Approximate values from a learned model for known or invented materials (not first-principles results):

crystal & space group & case & functional & result \\
\hline
LiAc$_{6}$Pa$_{3}$O$_{17}$ & Cm & - & ML-r2SCAN & highest Γ-point LO phonon wavenumber 670 cm^-1 \\
Ba$_{5}$GeBi$_{2}$ & Pnma & - & ML-r²SCAN+rVV10 shifted to the HSE06 gap & refractive-index anisotropy at 589 nm 0.42 \\
GaAl2 & I4/mmm & (101) surface & ML-r2SCAN & mean of the two principal surface stresses (tension positive) 1.50 N/m \\
ordered LaSbBr$_{1.5}$Cl$_{1.5}$O & P$\bar{1}$ & - & ML-r2SCAN & cohesive energy (E$_{coh}$) 4.29 eV/atom \\